Machine-learning estimates, not calculations

With ML-estimated HSE06, we obtain for the In_Al–Ge_Al center in corundum (Al2O3) an Eb (isolated defects minus complex) for Ge_Al[-] + In_Al[0] ⇌ (Ge_Al-In_Al)[-] of 0.15 eV.
With ML-predicted HSE06, we obtain for the Y_Ga–Fe_Ga center in beta-Ga2O3 (remark: shallow levels aren't counted) a trap level Et − Ev (+/0) of 0.78 eV.
With estimated HSE06, we obtain for the H_i–Be_i center in molybdenite (MoS2) (space group P63/mmc, no. 194) an Eb (isolated defects minus complex) for Be_i[+] + H_i[0] ⇌ (Be_i-H_i)[+] of 1.71 eV.
With ML-estimated r2SCAN, we obtain for Ti-vacancy-assisted migration of Ti-site Li in orthorhombic TiSi2 (space group Fddd, no. 70) (C54) a migration barrier of 3.51 eV.